Estimates for ideal, clean interfaces

Compound  Functional  Remark  W_sep [J/m²]
Cmce CoGe2(110) on P6/mmm HfB2(0001)  surrogate r2SCAN+rVV10  -  4.66
cubic AcH2(111)/cubic RbH(100) interface  surrogate r2SCAN+rVV10  this method failed a lab check: work of separation  0.34
hexagonal YCu5(10-10)/rhombohedral KNdS2(0001) interface  surrogate r2SCAN+rVV10  this method failed a lab check: work of separation  0.55
I-42d CuInSe2(103) on Pmmm KAuO2(001)  surrogate r2SCAN+rVV10  -  0.36
hexagonal ScB2(0001)/orthorhombic WTe2(001) interface  surrogate r2SCAN+rVV10  -  1.56
R-3m Sb2Te3(0001) on P63mc AlN(11-20)  surrogate r2SCAN+rVV10  -  0.48
rhombohedral Pt2Te3(0001)/cubic BeSe(110) interface  surrogate r2SCAN+rVV10  this method failed a lab check: work of separation  0.27
hexagonal WN(10-10)/orthorhombic RuAs2(010) interface  surrogate r2SCAN+rVV10  this method failed a lab check: work of separation  1.1
Ru(0001) on HfSi2(111) (C49 structure)  surrogate r2SCAN+rVV10  this method has passed no lab check, and failed one on pairs that react  4.78
cubic Co(100)/cubic GeTe(111) interface  surrogate r2SCAN+rVV10  this method failed a lab check: work of separation  2.18
tetragonal TaO2(110)/cubic CuCl(110) interface  surrogate r2SCAN+rVV10  this method failed a lab check: work of separation  0.56
Pm-3m HfIr3(100) on Im-3m Li(110)  surrogate r2SCAN+rVV10  -  3.65
Fm-3m Co(100) on Pnna GeAsSe(001)  surrogate r2SCAN+rVV10  this method failed a lab check: work of separation  2.03
hexagonal PtSn(10-11)/tetragonal MgGeAs2(001) interface  surrogate r2SCAN+rVV10  this method failed a lab check: work of separation  1.94
CuAu(101) on YAlO3(001) (orthorhombic perovskite structure)  surrogate r2SCAN+rVV10  this method failed a lab check: a work of adhesion's change between two substrates  1.23
cubic LiTl(100)/orthorhombic BeSiN2(010) interface  surrogate r2SCAN+rVV10  this method failed a lab check: work of separation  1.95